# Output of a DFT surrogate (not first-principles results)

Q: What does ML-DFT-r2SCAN give for Li7TaO6 in R3 (at 300 K)?
A: The κ_lat without phonon-isotope scattering is 3.8 W/mK.

Q: What does ML-DFT-r2SCAN give for tetragonal AgCuIn2Se4 in I-42m (300 K)?
A: The κ_lat without phonon-isotope scattering is 2.20 W/mK.

Q: What does ML-DFT-r2SCAN give for orthorhombic LiYTi2O6 in Pmc2_1 (300 K)?
A: The κ_lat without phonon-isotope scattering is 4.1 W/mK.

Q: What does ML-DFT-r2SCAN give for ZnInAsTe in R3m (temperature: 300)?
A: The isotope-pure κ_ph at room temperature, averaged over directions (BTE, r2SCAN) is 12.7 W/mK.

Task: estimate the ML-DFT-r2SCAN result for cubic Sr2RuH6 in Fm-3m (300 K).
Answer: κ_lat without phonon-isotope scattering 16.3 W/mK

Q: What does ML-DFT-r2SCAN give for Cd3TeO6 in R-3?
A: The isotope-pure κ_ph at room temperature, averaged over directions (BTE, r2SCAN) is 4.5 W/mK.

Q: What does ML-r2SCAN+rVV10 give for orthorhombic Ca3Al2As4 in Pnnm (temperature: 300)?
A: The isotope-pure κ_ph at room temperature, averaged over directions (BTE, r2SCAN) is 3.8 W/mK.

Task: estimate the ML-r2SCAN+rVV10 result for LuCuTe2 in P3m1.
Answer: isotope-pure κ_ph at room temperature, averaged over directions (BTE, r2SCAN) 3.6 W/mK

Task: estimate the ML-r2SCAN+U result for monoclinic LiMnB2O5 in P2_1/c (300 K).
Answer: κ_lat without phonon-isotope scattering 5.0 W/mK

Q: What does ML-r2SCAN+rVV10 give for orthorhombic WMoTe2Se2 in Pmc2_1 (temperature: 300)?
A: The isotope-pure κ_ph at room temperature, averaged over directions (BTE, r2SCAN) is 19.2 W/mK.

Q: What does ML-DFT-r2SCAN give for Be16W4O7F21 in P21 (temperature: 300)?
A: The isotope-pure κ_ph at room temperature, averaged over directions (BTE, r2SCAN) is 5.5 W/mK.

Task: estimate the ML-DFT-r2SCAN result for monoclinic Ba2Zn3HgAs4 in Pm (300 K).
Answer: κ_lat without phonon-isotope scattering 1.10 W/mK

Q: What does ML-DFT-r2SCAN give for C4H6AgN3O5 in Pnma?
A: The isotope-pure κ_ph at room temperature, averaged over directions (BTE, r2SCAN) is 0.94 W/mK.

Task: estimate the ML-DFT-r2SCAN result for orthorhombic RhSiTe in Pbca.
Answer: isotope-pure κ_ph at room temperature, averaged over directions (BTE, r2SCAN) 17.2 W/mK

Task: estimate the ML-DFT-r2SCAN result for H24C19IBrO4 in P-1 (at 300 K).
Answer: κ_lat without phonon-isotope scattering 1.06 W/mK

Q: What does ML-r2SCAN+rVV10 give for orthorhombic AgBe2GaSe4 in Pmn2_1?
A: The isotope-pure κ_ph at room temperature, averaged over directions (BTE, r2SCAN) is 4.6 W/mK.